Surrogate-model predictions

Fd-3m YPt2(111) on Pm-3m LiTl(111); ML-r²SCAN+rVV10; work of separation: 2.08 J/m²